Formula & Symmetry & System & Functional & Remark & Result \\
\hline
Ir (111)/1L-ZrS₃ junction & - & - & ML-r2SCAN+rVV10 & - & work of adhesion W_adh for rigid separation 2.01 J/m2 \\
AlN (101̄0)/PtGa₂ interface & - & - & ML-DFT (r2SCAN) & - & interface energy 2.00 J/m2 \\
arsenic triselenide & P2₁/c, #14 & Ge dopant on a Se site (Ge_Se) & ML-r2SCAN+rVV10 with HSE06 band edges & further charges may be stable & acceptor ionization energy (0/−) 1.26 eV \\
Cu2GeMoO6 & P-1 & (03-2) surface & ML-DFT (r2SCAN) & - & IP 5.59 eV \\
Ca₂O₈Ti₃(010) slab & Cmmm, #65 & from the bulk band edges & ML-hybrid DFT (HSE06) & - & IP 7.05 eV \\
I41/a SrWO4(101) on F-43m ZnSe(110) & - & - & ML-r2SCAN+rVV10 with HSE06 band edges & - & valence-band edge of SrWO₄ above that of ZnSe -2.21 eV \\
PbHfO3/Ba0.5Sr0.5ZrO3 on SrTi0.25Ge0.75O3(001) & - & - & an ML model of a dielectric-dependent hybrid with spin–orbit coupling & this method failed a lab check & valence-band edge of PbHfO₃ above that of Ba₀.₅Sr₀.₅ZrO₃ 1.22 eV \\
CuLiO & I4/mmm, #139 & Nb dopant on a Cu site (Nb_Cu) & ML-r2SCAN with HSE06 band edges & further charges may be stable & (+/0) CTL above the VBM 1.33 eV \\
C2 Ni5Ge3(100) on P-3m1 SrMg2Bi2(0001) & - & - & ML-r2SCAN+rVV10 & this method failed a lab check & interface separation energy 1.91 J/m2 \\
Hf2ThAl2SeO12 & P1 & - & ML-DFT (r2SCAN) & - & formation energy from the elements -2.98 eV atom⁻¹ \\
Si₃Ti₃W & C2/m, #12 & - & ML-DFT (r2SCAN) & without LO-TO splitting & maximum zone-center phonon frequency (no LO-TO splitting) 474 cm-1 \\
eulytite-type Bi₄Ge₃O₁₂ (100) on top of tetragonal SnF₄ (001) & - & - & ML-r2SCAN+rVV10 & this method failed a lab check & interface separation energy 0.36 J/m2 \\